Values estimated by a neural network for known or invented materials (not calculations).

FeAs2TeO8 (P-1) by ML-r2SCAN+U → largest spin moment within a sphere 3.44 μB
Hf3Zn3N (Cm) by ML-DFT (r2SCAN) → elastic constant (C33) 256 GPa
Ta4WMn (P4/mmm) by ML-DFT (r2SCAN) → interband ε2 (0.75 eV) 32.8
PtTiSF6 (P2_1) by ML-r2SCAN+U and HSE06 → largest longitudinal e 0.32 C/m²
Zr5Co6 (Cmmm) by ML-DFT (r2SCAN) → interband ε2 (0.75 eV) 48.1
Sc3Cu4Zn2 (I4mm) by ML-DFT (r2SCAN) → interband ε2 (1.5 eV) 19.8
ZnCo2As7Ru14W8 (P4/mmm) by ML-DFT (r2SCAN) → absorption of a small sphere in water (700 to 1350 nm) 2.90 μm²/μm³
Zr(10-11) [P6_3/mmc] on top of Au(111) [Fm-3m] by ML-r2SCAN+rVV10 → contact potential -1.37 eV
Ga3AgAl2 (P4/mmm) by ML-DFT (r2SCAN) → least unscreened plasma energy over polarisations 8.33 eV
Li2Ti2P2S11 (Pnma), (100) surface by ML-r2SCAN+rVV10 → filled surface states above valence top 0.225 eV
LaWN3 (lanthanum tungsten nitride) (C2/m) by ML-DFT (r2SCAN) → elastic constant (C44) 47.2 GPa
Hf2CoPt9 (P4/mmm) by ML-DFT (r2SCAN) → reflectance (450 nm) 59.4 %
Y5ScN6 (C2/m), arsenic substitutional on nitrogen, growth conditions giving the lowest defect formation energy by ML-r2SCAN with HSE06 band edges (remark: further charges may be stable) → formation energy with Fermi level at valence band top (charge 0) 2.19 eV
CAlS2 (Pa-3), interstitial aluminum, growth conditions giving the lowest defect formation energy by ML-r2SCAN with HSE06 band edges (remark: further charges may be stable) → formation energy with Fermi level at valence band top (charge 0) 4.53 eV
Al0.1875In0.8125As–InP heterointerface on a (110) GaSb substrate by ML-HSE06+SOC → predicted second layer's gap 0.76 eV
glassy GeHfOx (Ge:Hf = 62:38) by ML-r2SCAN with HSE06's shift (remark: a learned potential made the glass; this method failed a lab check) → refractive index at 633 nm 1.842
Ba2ScSn2ClO6 (Pnma) by ML-hybrid DFT (HSE06) → electronic polarisability 25.6 Å³ per formula unit
Ca12Co4ReBi3O24 (C2/c), 300 K by ML-r2SCAN+U → median lifetime (heat carriers) 7.2 ps
Mg3Be4Zn9Te4Se12 (P-43m) by ML-r2SCAN+rVV10 and r2SCAN → mean longitudinal polar phonon 35.0 meV
Sr2Rh9B6 (P6/mmm) by ML-DFT (r2SCAN) → sunlight absorbed by an opaque piece 47.8 %
BaSc3In4 (Pmma) by ML-DFT (r2SCAN) → highest plasma frequency 3.09 eV
TlNi2N2 (I4/mmm) by ML-DFT (r2SCAN) → absorption of a small sphere in water (400 to 700 nm) 19.3 μm²/μm³
Cd2TeS (P3m1), tellurium antisite on the sulfur site, growth conditions giving the lowest defect formation energy by ML-r2SCAN+rVV10 with HSE06 band edges (remark: further charges may be stable) → formation energy with Fermi level at valence band top (charge 0) -0.03 eV
Cr2FeF8 (Fmm2) by ML-r2SCAN+U → largest spin moment within a sphere 3.63 μB